Estimated by a model fitted to DFT

When Sr on Ca's site next to Ta on Ca's site in CaF2 (Fm-3m) is calculated with ML-HSE06 (remark: shallow levels aren't counted), the transition level above valence band (+1/0) is 7.9 eV.
We ran estimated HSE06 on the Na(i)-Ag(Ga) associate in monoclinic indium gallium zinc oxide (InGaZnO4) (#10) (long-range-ordered alloy) and found that its binding energy (positive if they attract) (Ag_Ga(0) + Na_i(+1) → Ag_Ga–Na_i(+1)) is 0.36 eV.
When the H(i)-Cu(i) associate in m-hafnium(IV) oxide is calculated with ML-predicted HSE06 (remark: shallow levels aren't counted), the transition level below conduction band (+3/+2) is 3.63 eV.
When the Zn(i)-Sr(Zn) associate in wurtzite zinc monoxide (#186) is calculated with surrogate HSE06, the binding energy (positive if they attract) (between neutral defects) is 0.38 eV.
When Si on Al's site next to interstitial Co in α-Al2O3 (R-3c) is calculated with ML-estimated HSE06, the binding energy (positive if they attract) (between neutral defects) is 2.35 eV.
We ran ML-predicted HSE06 on the P(Mg)-B(Mg) associate in periclase (magnesium monoxide) (remark: shallow levels aren't counted) and found that its transition level below conduction band (0/-1) is 1.24 eV.
When the Cl(i)-C(i) associate in cuprite (red copper oxide) is calculated with ML-estimated HSE06 (remark: shallow levels aren't counted), the transition level above valence band (+1/0) is 1.05 eV.
We ran ML-estimated HSE06 on the Ta(Zr)-Sr(Zr) associate in monoclinic zirconium(IV) oxide and found that its binding energy (positive if they attract) (between neutral defects) is 3.42 eV.
When interstitial Al (Al(i)) diffusion in zincblende zinc monoselenide (1- charge state) is calculated with ML-r2SCAN, the migration barrier is 1.02 eV.
We ran ML-r2SCAN on interstitial Fe (Fe(i)) diffusion in ordered ferroelectric hafnium zirconate (2+ charge state) and found that its migration barrier is 2.27 eV.
When Ga on La's site next to In on La's site in hexagonal La2O3 (P-3m1) is calculated with ML-HSE06 (remark: shallow levels aren't counted), the transition level below conduction band (-2/-4) is 0.52 eV.
We ran ML-HSE06 on the Zn(Si)-O(Si) associate in diamond cubic elemental silicon (#227) and found that its binding energy (positive if they attract) (between neutral defects) is 3.04 eV.
When the Sc(Ga)-Ba(Ga) associate in CuAu-I ordered InGaAs2 (long-range-ordered alloy) is calculated with ML-predicted HSE06 (remark: shallow levels aren't counted), the transition level above valence band (+1/0) is 0.24 eV.
We ran surrogate HSE06 on the O(i)-Mn(i) associate in beta-gallium sesquioxide (remark: shallow levels aren't counted) and found that its transition level above valence band (+1/0) is 2.86 eV.
We ran surrogate HSE06 on the Ta(W)-Sn(W) associate in 2H-tungsten(IV) sulfide (#194) (remark: shallow levels aren't counted) and found that its transition level above valence band (-1/-2) is 0.69 eV.
When B on In's site next to O on P's site in zinc-blende InP (F-43m) is calculated with ML-estimated HSE06, the binding energy (positive if they attract) (B_In(0) + O_P(0) → B_In–O_P(0)) is 0.36 eV.
When the V(Si)-N(O) associate in quartz (silicon(IV) oxide) (#154) is calculated with estimated HSE06 (remark: shallow levels aren't counted), the transition level above valence band (0/-1) is 3.77 eV.
When the Ta(Ti)-Al(Ti) associate in rutile titanium(IV) oxide (#136) is calculated with ML-estimated HSE06, the binding energy (positive if they attract) (Al_Ti(+1) + Ta_Ti(+1) → Al_Ti–Ta_Ti(+2)) is 0.03 eV.
We ran ML-predicted HSE06 on the La(In)-As(O) associate in bixbyite diindium trioxide (#206) (remark: shallow levels aren't counted) and found that its transition level above valence band (0/-1) is 2.17 eV.
When Na on Si's site next to interstitial Co in HfSiO4 (I41/amd) is calculated with surrogate HSE06 (remark: shallow levels aren't counted), the transition level above valence band (-1/-2) is 4.36 eV.
When Li on Ga's site next to interstitial N in wurtzite GaN (P63mc) is calculated with estimated HSE06, the binding energy (positive if they attract) (Li_Ga(-1) + N_i(+1) → Li_Ga–N_i(0)) is 2.67 eV.
We ran surrogate HSE06 on the Sn(Mo)-P(S) associate in 2H-moly disulfide (#194) and found that its binding energy (positive if they attract) (P_S(-1) + Sn_Mo(-1) → P_S–Sn_Mo(-2)) is -0.26 eV.
We ran estimated HSE06 on the N(Si)-La(Si) associate in β-trisilicon tetranitride (#176) (remark: shallow levels aren't counted) and found that its transition level above valence band (+2/+1) is 0.28 eV.
We ran ML-estimated HSE06 on the V(Te)-Al(Zn) associate in sphalerite zinc telluride (remark: shallow levels aren't counted) and found that its transition level above valence band (+3/+1) is 0.63 eV.
We ran ML-predicted HSE06 on the Fe(i)-W(Sc) associate in bixbyite scandium sesquioxide and found that its binding energy (positive if they attract) (W_Sc(+1) + Fe_i(+1) → W_Sc–Fe_i(+2)) is 0.25 eV.
When the La(Ga)-C(Ga) associate in zincblende gallium monoarsenide is calculated with ML-estimated HSE06 (remark: shallow levels aren't counted), the transition level above valence band (+1/0) is 1.22 eV.
When the Mn(i)-Ti(Si) associate in 4H-carborundum (#186) is calculated with ML-predicted HSE06, the binding energy (positive if they attract) (Fermi level at mid-gap) is 0.79 eV.
When the Se(P)-Be(Ga) associate in zincblende gallium monophosphide (#216) is calculated with ML-estimated HSE06, the binding energy (positive if they attract) (Be_Ga(-1) + Se_P(+1) → Be_Ga–Se_P(0)) is 0.61 eV.
We ran ML-predicted HSE06 on interstitial Be next to interstitial F in zinc-blende ZnS (F-43m) (remark: shallow levels aren't counted) and found that its transition level above valence band (+1/-1) is 3.02 eV.
When the Sc(Al)-Nb(Al) associate in wurtzite aluminium nitride is calculated with ML-estimated HSE06, the binding energy (positive if they attract) (Fermi level at the valence band's top) is 0.09 eV.
When the P(Y)-Hf(Y) associate in bixbyite yttrium sesquioxide is calculated with estimated HSE06, the binding energy (positive if they attract) (Fermi level at the conduction band's bottom) is 0.83 eV.
We ran ML-estimated r2SCAN on the Ru–vacancy pair moving on the Si sublattice in fluorite-type nickel disilicide and found that its migration barrier is 2.17 eV.